Surrogate-model predictions (not simulated directly).

GeBPO5 (P1); ML-r²SCAN+rVV10; energy of formation -2.18 eV/atom
K4IO6 (R-3c, no. 167); ML-DFT-r2SCAN; energy of formation -1.21 eV/atom
germanium antimonide (Cmcm, no. 63); ML-r²SCAN+rVV10; energy of formation 0.13 eV/atom
In2Tl3Al (Cmmm); ML-DFT-r2SCAN; energy of formation 0.09 eV/atom
Y6AlGa4Rh4 (P4/mmm, no. 123); ML-DFT-r2SCAN; energy of formation -0.81 eV/atom
Na3BeH3S (P-1); ML-DFT-r2SCAN; energy of formation -0.63 eV/atom
La2Pd4ZnAl3 (P-4m2); ML-DFT-r2SCAN; energy of formation -0.83 eV/atom
BaZnTi2N4 (P6322); ML-DFT-r2SCAN; energy of formation -1.22 eV/atom
CaMnGe3 (Cmcm, no. 63); ML-DFT-r2SCAN; energy of formation -0.32 eV/atom
InAl2BS6 (P31, no. 144); ML-DFT-r2SCAN; energy of formation -0.88 eV/atom
Cu7PdSb8F48 (C2/m); ML-DFT-r2SCAN; energy of formation -2.19 eV/atom
Pb4Os4SbPd7 (Cc); ML-r²SCAN+rVV10; energy of formation -0.01 eV/atom
LiGaC (Fddd); ML-DFT-r2SCAN; energy of formation 0.01 eV/atom
Hf2GaSb (P63/mmc, no. 194); ML-DFT-r2SCAN; energy of formation -0.52 eV/atom
Co2AsP (Fmm2, no. 42); ML-DFT-r2SCAN; energy of formation -0.29 eV/atom
CaZnO2 (Pmn21); ML-r²SCAN+rVV10; energy of formation -2.42 eV/atom